Estimated by a model fitted to DFT

{"formula": "monoclinic HfO2", "case": "extra O atom between lattice sites and a single Ba atom replacing Hf on neighbouring sites", "xc": "ML-HSE06", "defect-pair binding energy for Ba_Hf(0) + O_i(0) → Ba_Hf–O_i(0) [eV]": 1.6}